Machine-learning estimates, not calculations

Q: What does ML-HSE06 hybrid DFT give for a pair made of magnesium substituting for carbon and boron substituting for silicon in 3C-SiC?
A: The binding energy (positive if they attract) (between neutral defects) is 3.06 eV.

Task: estimate the ML-estimated HSE06 hybrid DFT result for F on Se's site next to interstitial H in 2H-WSe2 [P63/mmc].
Answer: binding energy (positive if they attract) (Fermi level at the conduction band's bottom) 0.99 eV

Q: What does ML-HSE06 hybrid DFT give for a pair made of fluorine substituting for oxygen and boron substituting for copper in cuprite Cu2O?
A: The binding energy (positive if they attract) (B_Cu(+1) + F_O(0) → B_Cu–F_O(+1)) is 1.52 eV.

Q: What does surrogate HSE06 hybrid DFT give for a pair made of oxygen substituting for nitrogen and gallium substituting for silicon in β-Si3N4?
A: The binding energy (positive if they attract) (Ga_Si(-1) + O_N(+1) → Ga_Si–O_N(0)) is 1.26 eV.

Q: What does ML-estimated HSE06 hybrid DFT give for a pair made of phosphorus substituting for sulfur and hafnium substituting for molybdenum in 2H-MoS2 [No. 194]?
A: The binding energy (positive if they attract) (Hf_Mo(0) + P_S(-1) + h⁺ → Hf_Mo–P_S(0)) is 0.4 eV.

Q: What does estimated HSE06 hybrid DFT give for I on O's site next to interstitial Ni in cubic Sc2O3 [Ia-3]?
A: The binding energy (positive if they attract) (I_O(-1) + Ni_i(-1) → I_O–Ni_i(-2)) is 0.66 eV.

Task: estimate the estimated HSE06 hybrid DFT result for a pair made of potassium substituting for indium and copper substituting for indium in InP.
Answer: binding energy (positive if they attract) (Cu_In(-1) + K_In(-1) → Cu_In–K_In(-2)) 0.58 eV

Q: What does ML-HSE06 hybrid DFT give for a pair made of titanium substituting for tin and nitrogen substituting for oxygen in alpha-SnO [No. 129]?
A: The binding energy (positive if they attract) (between neutral defects) is 0.21 eV.

Task: estimate the surrogate HSE06 hybrid DFT result for Hf on Al's site next to K on Al's site in θ-Al2O3 [C2/m].
Answer: binding energy (positive if they attract) (between neutral defects) 4.84 eV

Q: What does ML-predicted HSE06 hybrid DFT give for a pair made of manganese at an interstitial site and substitutional tin in Si?
A: The binding energy (positive if they attract) (between neutral defects) is 0.1 eV.

Task: estimate the ML-HSE06 hybrid DFT result for a pair made of a hafnium-site vacancy and selenium substituting for oxygen in baddeleyite-type HfO2.
Answer: binding energy (positive if they attract) (Se_O(0) + v_Hf(-2) → Se_O–v_Hf(-2)) 4.68 eV

Q: What does surrogate HSE06 hybrid DFT give for a pair made of fluorine at an interstitial site and calcium substituting for silicon in low quartz (SiO2)?
A: The binding energy (positive if they attract) (Ca_Si(-1) + F_i(-1) → Ca_Si–F_i(-2)) is 0.59 eV.

Q: What does ML-predicted HSE06 hybrid DFT give for Sc on B's site next to Y on B's site in h-BN [P63/mmc]?
A: The binding energy (positive if they attract) (Sc_B(-1) + Y_B(0) → Sc_B–Y_B(-1)) is 0.9 eV.

Task: estimate the ML-HSE06 hybrid DFT result for Bi on Ge's site next to interstitial Be in diamond-cubic Ge [Fd-3m].
Answer: binding energy (positive if they attract) (between neutral defects) 0.44 eV

Q: What does ML-estimated HSE06 hybrid DFT give for a pair made of sodium at an interstitial site and carbon substituting for germanium in zinc-blende SiGe [No. 216] (modeled as an ordered alloy)?
A: The binding energy (positive if they attract) (C_Ge(0) + Na_i(+1) → C_Ge–Na_i(+1)) is -0.14 eV.

Task: estimate the ML-estimated HSE06 hybrid DFT result for Be on Al's site next to Si on N's site in wurtzite AlN [P63mc].
Answer: binding energy (positive if they attract) (Be_Al(-1) + Si_N(+2) → Be_Al–Si_N(+1)) 2.42 eV